{"compound": "monoclinic IrVTaTi(111) surface", "space_group": "No. 13", "method": "ML-DFT (r2SCAN)", "vacuum work function [eV]": 4.1}
{"compound": "orthorhombic FeAs₂(010)/cubic Ge(110) heterojunction", "method": "ML-r2SCAN+rVV10 with HSE06 band edges", "barrier height for holes going from FeAs₂ to Ge [eV]": -1.1}
{"compound": "non-crystalline In₀.₄₁La₀.₃₃Ti₀.₂₆O₁.₆₃", "method": "ML-r2SCAN+rVV10", "remark": "a learned potential made the glass", "dens. [g/cc]": 6.0}
{"compound": "Ni₃Si/Ga₂AsSb(001) stack", "method": "ML-DFT (r2SCAN)", "interface energy E_int [J m⁻²]": 1.1}
{"compound": "trigonal ScHgCsCl₆", "space_group": "No. 149", "method": "ML-hybrid DFT (HSE06)", "predicted energy gap [eV]": 4.2}
{"compound": "orthorhombic GaMgInS₄", "space_group": "No. 23", "method": "ML-r2SCAN+rVV10", "predicted energy gap [eV]": 2.5}
{"compound": "monoclinic MoCu₂O₅", "space_group": "No. 15", "method": "ML-PBEsol+U", "remark": "without LO-TO splitting", "highest phonon wavenumber at q = 0 (without LO–TO splitting) [cm-1]": 896}
{"compound": "LaB6 on Si(111)", "method": "ML-DFT (r2SCAN)", "interface energy E_int [J m⁻²]": 1.5}
{"compound": "hexagonal FeScP(202̄1) surface", "space_group": "No. 189", "method": "ML-RPBE", "adsorption energy of atomic hydrogen at the GGA-RPBE level [eV]": -1.0}
{"compound": "non-crystalline Ga₁₃S₁₇Se₇₀", "method": "ML-r2SCAN+D3", "remark": "a learned potential made the glass", "energy of formation [eV atom⁻¹]": -0.1}
{"compound": "TbFeSb", "space_group": "F-43m", "system": "(100) surface", "method": "ML-DFT (r2SCAN)", "γ_surf [J m⁻²]": 0.9}
{"compound": "hexagonal RhNi₂Fe₉(101̄0) surface", "space_group": "No. 194", "method": "ML-DFT (r2SCAN)", "vacuum work function [eV]": 4.4}